The hydrogen interstitial in PtO2N2 [R-3m] was studied in ML-r2SCAN+rVV10 with HSE06 band edges (remark: further charges may be stable), where its transition level above valence band (+1/0) equals 2.2 eV.